Values estimated by a neural network for materials that may not exist.

## amorphous Ta46Al31Ni23 oxynitride with 48% N
ML-r2SCAN with HSE06's shift results
remark: a learned potential made the glass; this method failed a lab check
estimated Tauc gap: 3.30 eV

## a-Ga₂₃Sb₄₂Se₃₅ (at.%)
ML-r2SCAN with HSE06's shift results
remark: a learned potential made the glass; this method failed a lab check
estimated Tauc gap: 0.57 eV

## a-Ge₆Sb₂₆Te₂₁Se₄₇ (at.%)
ML-r2SCAN with HSE06's shift results
remark: a learned potential made the glass; this method failed a lab check
estimated Tauc gap: 1.08 eV

## amorphous Zr0.58Bi0.25Hf0.17O1.875
ML-r2SCAN with HSE06's shift results
remark: a learned potential made the glass; this method failed a lab check
estimated Tauc gap: 4.06 eV

## amorphous Zr59Ge31Si7La3 oxide
ML-r2SCAN with HSE06's shift results
remark: a learned potential made the glass; this method failed a lab check
estimated Tauc gap: 5.26 eV

## a-Zr₁₂S₈₈ (at.%)
ML-r2SCAN with HSE06's shift results
remark: a learned potential made the glass; this method failed a lab check
estimated Tauc gap: 2.08 eV

## a-Ta₄₃As₂₅Sb₃₂ (at.%)
ML-r2SCAN with HSE06's shift results
remark: a learned potential made the glass; this method failed a lab check
estimated Tauc gap: 1.82 eV

## a-(SiO₂)₀.₆₄₉(Al₂O₃)₀.₂₅(Lu₂O₃)₀.₀₅₄(B₂O₃)₀.₀₄₇
ML-r2SCAN with HSE06's shift results
remark: a learned potential made the glass; this method failed a lab check
estimated Tauc gap: 6.48 eV

## amorphous Ge84Co10Zr6 oxide
ML-r2SCAN with HSE06's shift results
remark: a learned potential made the glass; this method failed a lab check
estimated Tauc gap: 4.81 eV

## amorphous Si56B24Al20 oxynitride with 54% N
ML-r2SCAN with HSE06's shift results
remark: a learned potential made the glass; this method failed a lab check
estimated Tauc gap: 5.03 eV

## a-(SiO₂)₀.₅₇₅(Al₂O₃)₀.₁₉₈(SrO)₀.₁₉₂(ZrO₂)₀.₀₃₆
ML-r2SCAN with HSE06's shift results
remark: a learned potential made the glass; this method failed a lab check
estimated Tauc gap: 6.20 eV

## amorphous Mo79Ga14Hf7 oxide
ML-r2SCAN with HSE06's shift results
remark: a learned potential made the glass; this method failed a lab check
estimated Tauc gap: 4.01 eV